Rough figures, taken from calculations and perturbed at random

{"formula": "4H-SiC", "case": "oxygen interstitial beside an aluminum atom occupying a silicon site", "xc": "approximate HSE06", "E(0/-1) − E_VBM [eV]": 1.71}
{"formula": "HfO2", "sg": "P21/c", "case": "O-site S with an adjacent O vacancy [+2], monoclinic", "xc": "approximate r2SCAN", "diffusion barrier (within the (1 0 0) plane) [eV]": 2.62}